Task: estimate the ML-HSE06 result for an antimony-on-tellurium substitution in HgCd2Te2Se (Cmc21, orthorhombic) (remark: further charges may be stable).
Answer: transition level above valence band (0/-1) 0.33 eV

Q: What does ML-HSE06 give for a nickel-on-aluminum substitution in La3BeAlS7 (P63, hexagonal) (remark: further charges may be stable)?
A: The transition level above valence band (0/-1) is 0.11 eV.

Task: estimate the ML-r2SCAN with HSE06 band edges result for a vacant sulfur site in Tl2ZrS3 (P21/m, monoclinic) (remark: further charges may be stable).
Answer: transition level above valence band (0/-1) 1.21 eV

Q: What does ML-r2SCAN with HSE06 band edges give for a vacant magnesium site in Li2MgSi (P-43m, cubic) (remark: further charges may be stable)?
A: The transition level above valence band (0/-1) is 0.00 eV.

Task: estimate the ML-DD-RSH-CAM result for a vacant fluorine site in potassium nickel trifluoride (Pm-3m, cubic) (remark: further charges may be stable).
Answer: transition level above valence band (0/-1) 7.94 eV

Task: estimate the ML-DD-RSH-CAM result for a lithium-on-magnesium substitution in olivine magnesium orthogermanate (remark: further charges may be stable).
Answer: transition level above valence band (0/-1) 2.68 eV

Q: What does ML-r2SCAN with HSE06 band edges give for a calcium-on-phosphorus antisite in NaCa5Cu6P5Te (Cm, monoclinic) (remark: further charges may be stable)?
A: The transition level above valence band (0/-1) is 0.17 eV.

Task: estimate the ML-DD-RSH-CAM result for a zirconium-on-lanthanum substitution in LaCOB (Cm, monoclinic) (remark: further charges may be stable).
Answer: transition level above valence band (0/-1) 7.45 eV

Q: What does ML-HSE06 give for Mg on Al's site in Al2SnO5 (Cmcm) (remark: further charges may be stable)?
A: The transition level above valence band (0/-1) is 0.93 eV.

Q: What does ML-HSE06 give for a cadmium-on-gold substitution in AuPS4 (P-1, triclinic) (remark: further charges may be stable)?
A: The transition level above valence band (0/-1) is 0.71 eV.

Task: estimate the ML-DD-RSH-CAM result for a manganese-on-erbium substitution in NaErS2 (R-3m, rhombohedral) (remark: further charges may be stable; 4f levels left out).
Answer: transition level above valence band (0/-1) 1.18 eV

Task: estimate the ML-r2SCAN with HSE06 band edges result for Ge on As's site in RhSbAs (P21/c) (remark: further charges may be stable).
Answer: transition level above valence band (0/-1) 0.00 eV